At the ML-RPBE level, Be$_2$GeSiP$_4$(01$\bar{1}$2) (R$\bar{3}$) shows an adsorption energy of Cl by RPBE of -0.77 eV. According to an ML model of the study of adsorption in HSE06 (starting from r2SCAN's structures), NiGa(211) (Pm$\bar{3}$m) has an adsorption energy of S by HSE06 of -1.25 eV. At the ML-RPBE level, Mg$_5$NiAg(100) (P4/mmm) shows an adsorption energy of N by RPBE of -0.52 eV. According to an ML model of the study of adsorption in HSE06 (starting from r2SCAN+rVV10's structures), Hf$_3$SiS$_8$(51$\bar{1}$) (C2/m) has an adsorption energy of CO by HSE06 of -0.50 eV.